Machine-learning estimates, not calculations

surrogate r²SCAN+rVV10 run on orthorhombic PdP2O6 (010) on top of PbFCl-type lanthanum fluorosulfide (001) finished: work per unit area to separate the interface into two free surfaces = 0.63 J m⁻²
surrogate r²SCAN+rVV10 run on tetragonal niobium arsenide (001) on top of hexagonal PtSn (10-10) finished: work per unit area to separate the interface into two free surfaces = 3.08 J m⁻²
surrogate r²SCAN+rVV10 run on hexagonal gallium nitride (10-10) on top of tetragonal Ca2ZnN2 (110) finished: work per unit area to separate the interface into two free surfaces = 1.3 J m⁻²
surrogate r²SCAN+rVV10 run on orthorhombic disilicon dinitride oxide (100) on top of tetragonal RbAgO (101) finished: work per unit area to separate the interface into two free surfaces = 0.77 J m⁻²
surrogate r²SCAN+rVV10 run on orthorhombic TlAgTe (100) on top of orthorhombic GeAsSe (001) finished: work per unit area to separate the interface into two free surfaces = 0.28 J m⁻²
surrogate r²SCAN+rVV10 run on bcc chromium (100) on top of orthorhombic ruthenium diboride (001) finished: work per unit area to separate the interface into two free surfaces = 4.52 J m⁻²
surrogate r²SCAN+rVV10 run on L12 ScRh3 (100) on top of orthorhombic silver(III) oxide (010) (remark: this method failed a lab check: work of separation) finished: work per unit area to separate the interface into two free surfaces = 8.37 J m⁻²
surrogate r²SCAN+rVV10 run on β′-NbRu (111) on top of cubic magnesium selenide (100) (remark: this method failed a lab check: work of separation) finished: work per unit area to separate the interface into two free surfaces = 1.9 J m⁻²
surrogate r²SCAN+rVV10 run on pyrite-type copper disulfide (100) on top of cubic zirconium nitride (100) finished: work per unit area to separate the interface into two free surfaces = 2.08 J m⁻²
surrogate r²SCAN+rVV10 run on hexagonal Pt2Ge (11-21) on top of hexagonal chromium aluminum carbide (0001) finished: work per unit area to separate the interface into two free surfaces = 4.38 J m⁻²
surrogate r²SCAN+rVV10 run on R-3m PdCoO2(01-15) on Pm-3m YPd3(100) finished: work per unit area to separate the interface into two free surfaces = 3.02 J m⁻²
surrogate r²SCAN+rVV10 run on CsCl-type TbZn (110) on top of orthorhombic FeAl6 (100) finished: work per unit area to separate the interface into two free surfaces = 2.35 J m⁻²